{"compound": "Zr5Ca2Sr3Ba5O20", "space_group": "P2_1", "method": "ML-r2SCAN", "C11 [GPa]": 221}
{"compound": "MgCdO2", "space_group": "I-42d", "method": "ML-r2SCAN", "maximum effective transverse piezoelectric stress constant of a clamped thin film [C/m²]": 0.94}
{"compound": "Cu8Zn8VTa7Mg8", "space_group": "P1", "method": "ML-r2SCAN", "R at λ = 650 nm [%]": 60.0}
{"compound": "Tl3SmP2S8", "space_group": "P21", "system": "(100) surface", "method": "ML-r2SCAN+rVV10", "isotropic surface stress f (tensile positive) [N/m]": 0.19}